Estimates for ideal, clean interfaces

formula	functional	remark	work of separation W_sep [J/m^2]
silver(111) coating on zirconium monosilicide (111) (FeB structure)	estimated r2SCAN+rVV10	this method has passed no lab check, and failed one on pairs that react	2.21
Fm-3m AcH2(111) on P41212 SiO2(101)	estimated r2SCAN+rVV10	this method failed a lab check: work of separation	2.52
cubic aluminum arsenide (110) with a cubic potassium hexachloroplatinate (100) overlayer	estimated r2SCAN+rVV10	-	0.29
hexagonal titanium(0001) with an orthorhombic copper diselenide (101) overlayer	estimated r2SCAN+rVV10	-	4.16
body-centered cubic vanadium(110) with a trigonal Ti6O(0001) overlayer	estimated r2SCAN+rVV10	-	4.98
monoclinic cobalt monogermanide (001) with a cubic lanthanum dihydride (111) overlayer	estimated r2SCAN+rVV10	-	2.81
cobalt aluminide (110) coating on Si-terminated pentamolybdenum trisilicide (110) (W5Si3 structure)	estimated r2SCAN+rVV10	this method has passed no lab check, and failed one on pairs that react	3.59
tetragonal Ba2OTe(001) with a tetragonal BaCu2O2(001) overlayer	estimated r2SCAN+rVV10	-	0.78
hexagonal tungsten mononitride (10-10) with a cubic LaNi2(110) overlayer	estimated r2SCAN+rVV10	-	2.91
Cmcm TaB(010) on I4/mmm Th2N2Te(101)	estimated r2SCAN+rVV10	this method failed a lab check: work of separation	1.9
rhombohedral aluminum fluoride (11-20) with a monoclinic Nb2Se3(10-1) overlayer	estimated r2SCAN+rVV10	this method failed a lab check: work of separation	0.44
tetragonal dititanium nitride (210) with a body-centered cubic lithium(100) overlayer	estimated r2SCAN+rVV10	-	1.63
trigonal SrMg2As2(0001) with a full-Heusler Co2FeAl(111) overlayer	estimated r2SCAN+rVV10	this method failed a lab check: work of separation	1.53
calcium(001) coating on Pd-terminated PdCoO2(0001) (delafossite structure)	estimated r2SCAN+rVV10	this method has passed no lab check, and failed one on pairs that react	3.47
cubic calcium(100) with a hexagonal nickel antimonide (10-10) overlayer	estimated r2SCAN+rVV10	-	2.13
cubic TiW(111) [bcc (111)] with a trigonal Ni2In3(01-11) overlayer	estimated r2SCAN+rVV10	-	3.16